ML estimates.

Within ML-HSE06, Rb3RhF6 (rubidium rhodium fluoride) (Fm-3m, No. 225) is found to have a predicted band-gap energy of 4.79 eV.

Cd6Cr9O2S22 (P2/c, No. 13) was studied in ML-HSE06, where its predicted band-gap energy equals 0.00 eV.

Within ML-HSE06, Sr2Sn intermetallic (P63/mmc, No. 194) is found to have a predicted band-gap energy of 0.11 eV.

Within ML-HSE06, Al2VAg3Au6O12 (Cm, No. 8) is found to have a predicted band-gap energy of 0.92 eV.

Ca2ScCd3 intermetallic (Pmmm, No. 47) was studied in ML-HSE06, where its predicted band-gap energy equals 0.00 eV.

Within ML-HSE06, CsCuHfSe3 (cesium copper hafnium selenide) (Pnma, No. 62) is found to have a predicted band-gap energy of 1.18 eV.

Within ML-HSE06, K2LiCdBr5 (potassium lithium cadmium bromide) (Cmc21, No. 36) is found to have a predicted band-gap energy of 4.17 eV.

Within ML-GW (G0W0 from r2SCAN), NaLi(NO3)2 (I4mm) is found to have a predicted band-gap energy of 7.70 eV.

Within ML-HSE06, Nd16Ga15BiS48 (neodymium gallium bismuth sulfide) (R-3, No. 148) (remark: 4f levels left out) is found to have a predicted band-gap energy of 2.75 eV.

RaAgP (radium silver phosphide) (P213, No. 198) was studied in ML-HSE06, where its predicted band-gap energy equals 1.22 eV.

BaCaIn4Se8 (barium calcium indium selenide) (Cmm2, No. 35) was studied in ML-DD-RSH-CAM with spin-orbit coupling, where its predicted band-gap energy equals 2.73 eV.

Mg6NiCrO8 (magnesium nickel chromium oxide) (P4/mmm, No. 123) was studied in ML-HSE06, where its predicted band-gap energy equals 0.48 eV.

Na7TlCl8 (sodium thallium chloride) (Fm-3m, No. 225) was studied in ML-HSE06, where its predicted band-gap energy equals 4.70 eV.

Within ML-DD-r2SCANH with spin-orbit coupling, Ba3Sr3Y4S6O6 (P-1, No. 2) is found to have a predicted band-gap energy of 4.31 eV.

Within ML-GW (G0W0 from r2SCAN), potassium yttrium pyrophosphate (KYP2O7) (P21/m, No. 11) is found to have a predicted band-gap energy of 8.88 eV.

Ca4Mn3O3(MoO3)3(CO3) (P63, No. 173) was studied in ML-HSE06, where its predicted band-gap energy equals 2.55 eV.

Within ML-HSE06, In2SiF8 (C2/m, No. 12) is found to have a predicted band-gap energy of 3.44 eV.

CuCdP (copper cadmium phosphide) (R3m, No. 160) was studied in ML-HSE06, where its predicted band-gap energy equals 0.00 eV.

Within ML-HSE06, InSi2Sb (P21, No. 4) is found to have a predicted band-gap energy of 0.73 eV.

Within ML-HSE06, InCo5Te3Se3 (Ama2) is found to have a predicted band-gap energy of 0.98 eV.

Within ML-DD-RSH-CAM with spin-orbit coupling, Ba4Sr4SbAsP2H4 (P21/m, No. 11) is found to have a predicted band-gap energy of 1.71 eV.

Within ML-HSE06, V5P6Br7 (Cmc21) is found to have a predicted band-gap energy of 1.53 eV.

Within ML-HSE06, SrPt2Bi2 intermetallic (C2/m, No. 12) is found to have a predicted band-gap energy of 0.00 eV.

Cs2SrCaI6 (cesium strontium calcium iodide) (P21/c, No. 14) was studied in ML-HSE06, where its predicted band-gap energy equals 5.07 eV.

Within ML-HSE06 with spin-orbit coupling, KAc2AsTe2 (P-3m1) is found to have a predicted band-gap energy of 1.32 eV.

Within ML-HSE06, Ca2Mg6In3 intermetallic (P-3m1, No. 164) is found to have a predicted band-gap energy of 0.00 eV.

Within ML-HSE06+D3, Ba3I4Br2 (Pna21, No. 33) is found to have a predicted band-gap energy of 4.79 eV.

cubic pyrochlore scandium pyrogermanate was studied in ML-DD-r2SCANH with spin-orbit coupling, where its predicted band-gap energy equals 6.52 eV.

Ba3Ca3Ga2Sb6 (P1) was studied in ML-HSE06, where its predicted band-gap energy equals 0.59 eV.

C16H14N2O4 (I-42d, No. 122) was studied in ML-HSE06, where its predicted band-gap energy equals 4.01 eV.

Within ML-HSE06, NaAsSe2 (R-3m, No. 166) is found to have a predicted band-gap energy of 1.40 eV.

Within ML-HSE06, Sr4SbAsO (I4mm) is found to have a predicted band-gap energy of 1.74 eV.